# Surrogate-model predictions for real and hypothetical materials (not simulated directly)

When LiCoCl₃ (space group P2₁/m, No. 11) is calculated with ML-r2SCAN+U+rVV10, the predicted band gap is 3.31 eV.
When the Ti₂AlC–silicon(111) interface is calculated with ML-r2SCAN with HSE06 band edges (remark: this method failed a lab check), the electron injection barrier is 0.32 eV.
When the Al₀.₆₂₅Ga₀.₃₇₅P₀.₃₁₂₅Sb₀.₆₈₇₅/Al₀.₂₅Ga₀.₇₅As₀.₇₅Sb₀.₂₅ interface (substrate: GaAs(110)) is calculated with ML-HSE06 + spin-orbit coupling (remark: this method failed a lab check), the valence band step from Al₀.₂₅Ga₀.₇₅As₀.₇₅Sb₀.₂₅ to Al₀.₆₂₅Ga₀.₃₇₅P₀.₃₁₂₅Sb₀.₆₈₇₅ is 0.23 eV.
When aluminum antimonide (111)A covered by fcc cobalt(111), lattice match 2 is calculated with ML-r2SCAN+rVV10 with HSE06 band edges (remark: this method failed a lab check), the electron injection barrier is 0.96 eV.
We ran ML-DFT-r2SCAN on TaPd₅Te₂ (space group I4/mmm, No. 139) and found that its predicted band gap is 0.00 eV.
When ML molybdenum ditelluride in contact with nickel ditelluride is calculated with ML-r2SCAN+rVV10 with HSE06 band edges (remark: this method failed a lab check), the electron injection barrier is 0.74 eV.
When pseudobrookite Fe₂TiO₅(001) surface (from the bulk band edges) is calculated with ML-DFT-HSE06, the ionisation energy is 6.55 eV.
We ran ML-HSE06 + spin-orbit coupling on the GeSn (Sn fraction 0.125)/Hg₀.₁₂₅Zn₀.₈₇₅S₀.₀₆₂₅Se₀.₉₃₇₅ interface (substrate: Ge(001)) (remark: this method failed a lab check) and found that its conduction band step from Ge₀.₈₇₅Sn₀.₁₂₅ to Hg₀.₁₂₅Zn₀.₈₇₅S₀.₀₆₂₅Se₀.₉₃₇₅ is -0.02 eV.
We ran ML-r2SCAN+rVV10 on GeP₂N₄(110) surface (space group Pna2₁, No. 33) and found that its ionisation energy is 5.86 eV.
We ran ML-DFT-HSE06 on HgCd₇O₈ (space group P-6m2, No. 187) and found that its predicted band gap is 0.50 eV.
We ran ML-DFT-r2SCAN on the silica/In₃Cr interface (remark: a learned potential made the glass; this method failed a lab check) and found that its gate electrode EWF is 4.06 eV.
We ran ML-DFT-r2SCAN on Y₂SiO₅ (space group Cmcm, No. 63) (temperature: 300) and found that its Tr(κ_L)/3 of the isotopically pure material at room temperature (BTE, r2SCAN functional) is 5.0 W/m-K.
When a-SiO₂/(Ce,Pm)O_x/a-HfO₂ (Ce:Pm = 75:25 in the interlayer) is calculated with ML-DFT-r2SCAN (remark: a learned potential made the glass; this method failed a lab check; the HfO2 is largely crystalline), the V_th shift is -0.488 V.
We ran ML-r2SCAN+rVV10 on Zn₅Te₄Se(110) surface (space group I-4, No. 82) and found that its ionisation energy is 5.56 eV.
When CaZr₂(116) surface (space group I4₁/amd, No. 141) is calculated with ML-DFT-r2SCAN, the work function is 3.11 eV.
We ran ML-r2SCAN with HSE06 band edges on the Pd₃Pb–Ga₂AsP(110) interface (remark: this method failed a lab check) and found that its electron injection barrier is 1.14 eV.
We ran ML-DFT-r2SCAN on the silica/Y₃Pt interface (remark: a learned potential made the glass; this method failed a lab check) and found that its gate electrode EWF is 3.18 eV.
We ran ML-DFT-r2SCAN on a dilute As solute in Pd (space group Fm-3m) and found that its enthalpy of solution from the pure element is -0.95 eV.
When La₂MgScGa₄ (space group P-1, No. 2) is calculated with ML-DFT-r2SCAN, the predicted band gap is 0.00 eV.
We ran ML-r2SCAN with HSE06's shift on Y₄₃.₉O₃₆.₄N₁₉.₆ glass (remark: a learned potential made the glass; this method failed a lab check) and found that its predicted Tauc gap is 3.09 eV.
When HfAu₄Zn₅(210) surface (space group P4/mmm, No. 123) is calculated with an ML model of the study of adsorption in HSE06 (starting from r2SCAN's structures), the E_ads(H) from HSE06 is -0.40 eV.
We ran ML-r2SCAN+U on Na6O(PO4)I (space group F-43m) and found that its effective mass (holes) is 25.8 m_0.
We ran ML-r2SCAN+rVV10 with HSE06 band edges on an arsenic-on-sulfur substitution (As_S) in ZrS₃ (space group P2₁/m, No. 11) (in the growth that favours it most) (remark: further charges may be stable) and found that its formation energy (E_F = E_g/2) is 1.44 eV.
We ran ML-DFT-r2SCAN on Mg₃Ti₄N₂(10-11) surface (space group P6₃/mmc, No. 194) and found that its work function is 3.70 eV.
We ran an ML model of the study of adsorption in HSE06+D4 (starting from r2SCAN+rVV10's structures) on Fe₃NiGa₃(010) surface (space group Cmcm, No. 63) and found that its CO adsorption energy (HSE06+D4) is -1.32 eV.
When amorphous ErTaO4 on 4H-SiC is calculated with ML-r2SCAN with hybrid band edges (remark: a learned potential made the glass; this method failed a lab check; 4f levels left out), the conduction-edge offset (ErTaO₄ minus 4H-SiC) is 0.31 eV.
When amorphous Si68Al26Sc6 oxynitride with 33% N is calculated with ML-DFT-HSE06 (remark: a learned potential made the glass), the predicted band gap (tail states included) is 4.32 eV.
We ran an ML model of a dielectric-dependent hybrid + spin-orbit coupling on PbTiO3/AgNbO3 on PbTiO3(001) (remark: this method failed a lab check) and found that its conduction band step from PbTiO₃ to AgNbO₃ is -0.47 eV.
We ran ML-r2SCAN with HSE06 band edges on the ZrCr₂–gallium arsenide (100) interface (remark: this method failed a lab check) and found that its electron injection barrier is 0.55 eV.
We ran ML-r2SCAN+rVV10 on Al₁₂.₈Si₁₂.₁Hf₁₁.₇O₅₇.₁N₆.₃ glass (remark: a learned potential made the glass) and found that its dens. is 5.16 g/cm^3.
When Li₂CaCu₂As₂ (space group R-3m, No. 166) is calculated with ML-DFT-r2SCAN, the bare plasma frequency ω_pl is 1.58 eV.
When Sc₂WMoC₃ (space group P-6m2, No. 187) is calculated with ML-DFT-r2SCAN, the α_V/3 at room temperature is 5.6 ppm/°C.